# Approximate values from a learned model (not calculations)

MgPd7As2 (I4/mmm)
functional: ML-DFT-r2SCAN
C66: 60 GPa

Sr8MgZn2 (C2/m)
functional: ML-DFT-r2SCAN
C66: 10 GPa

Na3AlF6 (sodium aluminum hexafluoride) (P21/c, No. 14)
functional: ML-r2SCAN+U
C66: 34 GPa

BiIr6Sb2S3 (C2/m, No. 12)
functional: ML-r2SCAN+rVV10
C66: 59 GPa

NaK3GeO4 (I41/a)
functional: ML-DFT-r2SCAN
C66: 21 GPa

LaY6Si11Ag6Pd12 (Pmm2, No. 25)
functional: ML-DFT-r2SCAN
C66: 54 GPa

Fe6Co5Ge (Cmmm)
functional: ML-DFT-r2SCAN
C66: 83 GPa

Ni8Ca3LiO16 (P1, No. 1)
functional: ML-DFT-r2SCAN
C66: 57 GPa

Au2HfB (P4/mmm)
functional: ML-DFT-r2SCAN
C66: 61 GPa

krautite MnHAsO4·H2O
functional: ML-r2SCAN+U
C66: 25 GPa

BiGaEuSb (C2221, No. 20)
functional: ML-r2SCAN+rVV10
C66: 31 GPa

ZnHf4Si (P4/mcc, No. 124)
functional: ML-DFT-r2SCAN
C66: 64 GPa

PdIrLaP2 (P4/nmm, No. 129)
functional: ML-DFT-r2SCAN
C66: 56 GPa

GdB4 (P4/mbm)
functional: ML-DFT-r2SCAN
C66: 164 GPa

Mg4Ti2In (I4/mmm, No. 139)
functional: ML-DFT-r2SCAN
C66: 50 GPa

Cu3CoMg8 (P4/mmm, No. 123)
functional: ML-DFT-r2SCAN
C66: 52 GPa